Machine-learning estimates for real and hypothetical materials

B15H14O5 (P2_1, No. 4) by ML-r2SCAN+SOC -> spin-orbit-induced spin splitting in the conduction band 0.0 meV
LiUO2(BO3) (Pbcm, No. 57) by ML-r2SCAN+SOC -> spin-orbit-induced spin splitting in the conduction band 0.0 meV
Al2Te2IBr (Cm) by ML-r2SCAN+SOC -> spin-orbit-induced spin splitting in the conduction band 0.4 meV
K5Na3I8 (R-3m, No. 166) by ML-r2SCAN+SOC -> spin-orbit-induced spin splitting in the conduction band 0.0 meV
Zn2Sr3CaMg2Si4O16 (P3m1, No. 156) by ML-r2SCAN+SOC -> spin-orbit-induced spin splitting in the conduction band 0.0 meV
LuMg2SbO6 (P-1, No. 2) by ML-r2SCAN+SOC -> spin-orbit-induced spin splitting in the conduction band 0.0 meV
Rb2LiInF6 (Fm-3m, No. 225) by ML-r2SCAN+SOC -> spin-orbit-induced spin splitting in the conduction band 0.0 meV
Fr3TlTe2O8 (P-1, No. 2) by ML-r2SCAN+SOC -> spin-orbit-induced spin splitting in the conduction band 0.0 meV